Surrogate-model predictions

[ML-r²SCAN+rVV10] cubic HfB₁₂(110) on an orthorhombic NiSi(111) substrate: work of separation W_sep = 3.93 J/m^2
[ML-r²SCAN+rVV10] I4/m Ti5Te4(110) on Cmc21 Gd3GaO6(110) (remark: this method failed a lab check: work of separation): work of separation W_sep = 0.84 J/m^2
[ML-r²SCAN+rVV10] rhombohedral PtTe(0001) on a cubic V₃Sn(100) substrate: work of separation W_sep = 1.95 J/m^2
[ML-r²SCAN+rVV10] Pnma Co2Si(100) on Fm-3m Au(110): work of separation W_sep = 3.03 J/m^2
[ML-r²SCAN+rVV10] cubic Mo₃Ge(100) on an orthorhombic Y₄C₅(010) substrate: work of separation W_sep = 3.4 J/m^2
[ML-r²SCAN+rVV10] face-centered cubic Rh(110) on a tetragonal Si₃Ge(110) [diamond structure (100)] substrate (remark: this method failed a lab check: work of separation): work of separation W_sep = 5.07 J/m^2
[ML-r²SCAN+rVV10] Cmc21 BaMgF4(010) on Fd-3m Ge(110): work of separation W_sep = 0.42 J/m^2
[ML-r²SCAN+rVV10] Cmcm CaTi2O4(021) on Cmce Ga(111): work of separation W_sep = 2.33 J/m^2
[ML-r²SCAN+rVV10] tetragonal TaO₂(101) on a hexagonal YB₂(101̄1) substrate: work of separation W_sep = 2.73 J/m^2
[ML-r²SCAN+rVV10] Pnnm NiSb2(101) on C2 Ni5Ge3(100): work of separation W_sep = 2.37 J/m^2
[ML-r²SCAN+rVV10] Ce(001) coating on MgF₂(101) (remark: this method failed a lab check: a work of adhesion's change between two substrates): work of separation W_sep = 0.78 J/m^2
[ML-r²SCAN+rVV10] Fm-3m PrH2(110) on I-42d CaGeN2(001) (remark: this method failed a lab check: work of separation): work of separation W_sep = 2.08 J/m^2
[ML-r²SCAN+rVV10] cubic Laves phase LuIr₂(100) on an orthorhombic NiSi(001) substrate: work of separation W_sep = 4.59 J/m^2
[ML-r²SCAN+rVV10] Pm-3m PdCu3(111) on F-43m ZnTe(111)A (remark: this method failed a lab check: work of separation): work of separation W_sep = 1.2 J/m^2
[ML-r²SCAN+rVV10] orthorhombic SrSnO₃(010) on a cubic CdS(100) substrate: work of separation W_sep = 1.38 J/m^2
[ML-r²SCAN+rVV10] Fd-3m YRh2(111) on Pa-3 PdSb2(111): work of separation W_sep = 3.43 J/m^2
[ML-r²SCAN+rVV10] Im-3m Cr(110) on Fm-3m Rh(100): work of separation W_sep = 5.55 J/m^2
[ML-r²SCAN+rVV10] 1T-PtTe₂(0001) on a cubic Laves phase MgCu₂(110) substrate: work of separation W_sep = 1.52 J/m^2
[ML-r²SCAN+rVV10] hexagonal NbN(101̄1) on a trigonal Zr₅Te₆(101̄1) substrate: work of separation W_sep = 1.95 J/m^2
[ML-r²SCAN+rVV10] hexagonal Ti(101̄0) on a cubic La(111) substrate: work of separation W_sep = 2.7 J/m^2
[ML-r²SCAN+rVV10] orthorhombic Cu₃Ge(100) on a B1 TbTe(100) substrate: work of separation W_sep = 1.28 J/m^2
[ML-r²SCAN+rVV10] Pm-3m PrMg(110) on I4/mcm CoSn2(100): work of separation W_sep = 2.06 J/m^2
[ML-r²SCAN+rVV10] orthorhombic Pt₃Ge₂(101) on a FeB-type ZrGe(001) substrate: work of separation W_sep = 2.33 J/m^2
[ML-r²SCAN+rVV10] orthorhombic BaPd(111) on an orthorhombic GeAsSe(001) substrate (remark: this method failed a lab check: work of separation): work of separation W_sep = 0.91 J/m^2
[ML-r²SCAN+rVV10] rhombohedral Al₂O₃(0001) on a rhombohedral Ba₂NF(011̄2) substrate: work of separation W_sep = 1.73 J/m^2
[ML-r²SCAN+rVV10] Fm-3m Cu(110) on P4/mmm MnPt(001): work of separation W_sep = 3.38 J/m^2
[ML-r²SCAN+rVV10] cubic HoTl(110) on a cubic ThN(100) substrate: work of separation W_sep = 1.85 J/m^2
[ML-r²SCAN+rVV10] cubic LaPd₃(110) on an orthorhombic P₂O₅(100) substrate (remark: this method failed a lab check: work of separation): work of separation W_sep = 0.85 J/m^2
[ML-r²SCAN+rVV10] cubic AuZn(100) on a monoclinic TaON(111̄) substrate (remark: this method failed a lab check: work of separation): work of separation W_sep = 1.52 J/m^2
[ML-r²SCAN+rVV10] R32 Ni3Se2(10-11) on P4mm BaTiO3(110) (remark: this method failed a lab check: work of separation): work of separation W_sep = 0.94 J/m^2
[ML-r²SCAN+rVV10] face-centered cubic Au(100) on a hexagonal SrCuAs(112̄0) substrate (remark: this method failed a lab check: work of separation): work of separation W_sep = 1.8 J/m^2
[ML-r²SCAN+rVV10] tetragonal TiAl₃(101) on a cubic FeNi₃(111) substrate: work of separation W_sep = 3.86 J/m^2